Compound & Symmetry & Functional & Average interband ε₂ between 800 and 2500 nm \\
\hline
FeCo2RhO & P4/mmm & ML-r²SCAN & 34.9 \\
Sr3Sc13Zn3Sn3Pd4 & P-31m & ML-r²SCAN & 32.3 \\